# ML estimates for materials that may not exist (not first-principles results)

zirconyl oxalate (112) surface (P21/c); ML-r2SCAN+rVV10; VBM depth below vacuum 7.41 eV
Zn4Zr3PdO12 (I4mm), (100) surface; ML-r2SCAN+rVV10; VBM depth below vacuum 6.18 eV
InCaIO6 (111) surface (Pc); ML-r²SCAN; VBM depth below vacuum 6.62 eV
neodymium titanium vanadium oxide Nd2TiVO6 (P21/c), (111) surface; ML-r²SCAN (remark: 4f levels left out); VBM depth below vacuum 3.41 eV
Al3AsTe2Se (001) surface (Cm); ML-r2SCAN+rVV10; VBM depth below vacuum 5.61 eV
ScAcO3 (Pnma), (001) surface; ML-r²SCAN; VBM depth below vacuum 5.68 eV
Ga2Pb2Ge2O9 (100) surface (Pbcn); ML-r2SCAN+U; VBM depth below vacuum 5.46 eV
Nd4Si2O7Te2Se (101) surface (I41/amd); ML-r²SCAN (remark: 4f levels left out); VBM depth below vacuum 5.10 eV
BeO2Li2 (101) surface (P212121); ML-r2SCAN+rVV10; VBM depth below vacuum 4.87 eV
Ti2N2O (10-11) surface (P63/mmc); ML-r²SCAN; VBM depth below vacuum 5.73 eV
Ir6Hf3Se8S4O6 (110) surface (P1); ML-r2SCAN+rVV10; VBM depth below vacuum 5.41 eV
Ge3As4 (P-43m), (331) surface; ML-r²SCAN; VBM depth below vacuum 5.07 eV
hafnium pyroarsenate (100) surface (C2/c); ML-r2SCAN+rVV10; VBM depth below vacuum 8.64 eV
cesium indium telluride Cs5InTe4 (I222), (100) surface; ML-r2SCAN+rVV10; VBM depth below vacuum 3.40 eV
calcium iodide (0001) surface (P-3m1); ML-r2SCAN+rVV10; VBM depth below vacuum 6.96 eV
vanadium(III) metaphosphate (010) surface (C2); ML-r²SCAN; VBM depth below vacuum 6.99 eV
Mg3Cd4S7 (P63), (21-30) surface; ML-r²SCAN; VBM depth below vacuum 6.47 eV
Rh2Pt2K2OS7 (011) surface (P1); ML-r2SCAN+rVV10; VBM depth below vacuum 4.35 eV
CuScHfS4 (Imma), (001) surface; ML-r2SCAN+rVV10; VBM depth below vacuum 5.53 eV
copper cadmium oxide CuCd2O3 (C2/m), (10-1) surface; ML-r2SCAN+U; VBM depth below vacuum 4.86 eV
NaBiP2Te6 (11-20) surface (R3); ML-r2SCAN+rVV10; VBM depth below vacuum 5.25 eV
BaNa2SiO4 (101) surface (I-42m); ML-r²SCAN; VBM depth below vacuum 3.84 eV
rubidium titanium tantalum oxide RbTiTaO5 (Pnma), (101) surface; ML-r²SCAN; VBM depth below vacuum 5.48 eV
ZnBe7SrBa7I32 (100) surface (I41/amd); ML-r2SCAN+rVV10; VBM depth below vacuum 6.32 eV
Nb3N5 (Cmcm), (110) surface; ML-r2SCAN+rVV10; VBM depth below vacuum 5.79 eV
Hf3O7 (011) surface (Immm); ML-r²SCAN; VBM depth below vacuum 6.84 eV
calcium manganese chromium fluoride CaMnCrF7 (P21/c), (10-2) surface; ML-r2SCAN+U; VBM depth below vacuum 6.15 eV
K2Sc2USe6 (C2/m), (001) surface; ML-r2SCAN+rVV10; VBM depth below vacuum 1.84 eV
lithium aluminum tantalum nitride LiAl2TaN4 (Pmn21), (110) surface; ML-r²SCAN; VBM depth below vacuum 5.54 eV
magnesium yttrium selenide MgY2Se4 (Pnma), (100) surface; ML-r²SCAN; VBM depth below vacuum 6.12 eV
indium iron oxide In3FeO6 (R-3), (21-31) surface; ML-r2SCAN+rVV10; VBM depth below vacuum 5.50 eV
bismuth indium tin selenide BiInSn2Se5 (Cmc21), (010) surface; ML-r²SCAN; VBM depth below vacuum 5.27 eV